Estimated by a model fitted to DFT

formula; symmetry; case; theory; result
diamond cubic Si; Fd-3m; nearest-neighbour pair of the Co interstitial and one Au atom in place of a host Si atom; ML-HSE06; binding energy of the pair in charge state -1 1.36 eV
alpha-Al2O3; -; Ca on Al's site next to Hf on Al's site; ML-HSE06; binding energy (positive if they attract) (between neutral defects) 6.5 eV
HfZrO4; Pc; interstitial Co beside Ga in place of one Zr atom, an ordered alloy; ML-predicted HSE06; binding energy of the pair in charge state -2 0.58 eV
monoclinic ZrO2; P21/c; Nb atom occupying a Zr site next to interstitial Li; ML-estimated HSE06; defect-pair binding energy for Nb_Zr(-1) + Li_i(+1) → Nb_Zr–Li_i(0) 0.48 eV
4H-SiC; P63mc; Ga substituting for C next to O at an interstitial site; ML-estimated HSE06; charge-conserving binding energy for Ga_C(-1) + O_i(-2) → Ga_C–O_i(-3) -0.68 eV
monoclinic HfO2; -; complex of Cd replacing a Hf atom and the Hf vacancy; ML-predicted HSE06; binding energy (positive if they attract) (Cd_Hf(-2) + v_Hf(-4) → Cd_Hf–v_Hf(-6)) -1.3 eV
rhombohedral LaAlO3; -; S on O's site next to interstitial H; ML-HSE06; binding energy (positive if they attract) (Fermi level at mid-gap) 0.37 eV
wurtzite GaN; -; Br in place of one N atom next to a Si atom occupying a Ga site; ML-estimated HSE06; complex binding energy for total charge +1 0.16 eV